Estimates, from a fitted model

ML-estimated hardness [GPa]
AgAsBaS3: 1.40
NbPrZr: 1.90
Al0.016Cr0.2Fe0.4Ni0.384: 1.90
ILi2N3: 1.19
H24NiO18Sb2: 0.69
BeSnSe12Ga8S3: 3.22
Ba2GaGe2Li: 3.08
CoTi7: 3.90
La0.9Ho2.1NbO7: 8.3
As8Cd3S20Sb2Tl4: 0.73
CaN: 4.75
C2Cu3Sn: 5.8
SrHo6O10: 9.5
dysprosium(III) selenide: 2.87
CrCuNi: 2.65
La3O12Sm5: 6.7
CeCr2Si2: 6.1
Na10Hg2Sb4S13: 1.12
MnAlCu1.97Rh0.03: 3.25
B4CrNd: 23.5
Mn2.15Ni0.25B2Ir4.75: 7.6
cubic Zr0.48Ta0.52C0.94 (Fm-3m): 23.9
HfNbV: 3.60
CoMoP2: 9.1